Learned estimates of DFT results (not first-principles results)

At the ML-r2SCAN+rVV10 level, amorphous Si34Nb34Pb21Co11 oxynitride with 26% N (remark: a learned potential made the glass) shows a ρ of 5.00 g/cm^3.
According to ML-r2SCAN, Cs4Ca4As3O12B (R3, #146) has an enthalpy of formation of -2.35 eV per atom.
At the ML-r2SCAN level, glassy Fe82Zr11Hf7 (at.%) (remark: a learned potential made the glass) shows an energy of formation of 0.06 eV per atom.
According to ML-r2SCAN with HSE06 band edges, an Ag-on-Cd antisite defect (Ag_Cd) in In2CdAg2S5 (Cm, #8) (remark: further charges may be stable) has an acceptor level (0/-) above E_v of 0.17 eV.